Crystal & Space group & Functional & Result \\
\hline
MnSn9Ge2O12 & P4mm & ML-r2SCAN & r2SCAN electronic dielectric constant 6.4 \\
monoclinic Sr$_9$B$_8$O$_2$N$_{12}$S$_5$ & C2, no. 5 & ML-r2SCAN and r2SCAN+rVV10 & ε$_∞$ 4.1 \\
HfZr2N4 & Cc & ML-r2SCAN and HSE06 & ε$_∞$ 9 \\
orthorhombic YZnInS$_3$ & Cmcm, no. 63 & ML-HSE06, on the structure from r2SCAN+rVV10 & high-frequency dielectric constant (HSE06) 6.5 \\
monoclinic CuHg$_2$AlS$_4$ & C2, no. 5 & ML-r2SCAN & r2SCAN electronic dielectric constant 8 \\
cubic Ra$_2$AlSbO$_6$ & Fm$\bar{3}$m, no. 225 & ML-HSE06 & ε$_∞$ 4.1 \\
monoclinic Ti$_3$TaVO$_{11}$ & P2$_1$/m, no. 11 & ML-r2SCAN+rVV10 and HSE06 & ε$_∞$ 5.5 \\
tetragonal Bi$_2$OSe$_2$ & P4/nmm, no. 129 & ML-r2SCAN and r2SCAN+rVV10 & ε$_∞$ 17 \\
rhombohedral Li$_2$CdTe$_2$ & R$\bar{3}$, no. 148 & ML-r2SCAN & r2SCAN electronic dielectric constant 5.7 \\
tetragonal MgSiAs$_2$ & P$\bar{4}$m2, no. 115 & ML-HSE06 & ε$_∞$ 9 \\
trigonal UVMo$_2$Cl$_{12}$ & P321, no. 150 & ML-HSE06 & ε$_∞$ 3.6 \\
monoclinic Bi$_2$SF$_4$ & Cm, no. 8 & ML-HSE06 & ε$_∞$ 4.8 \\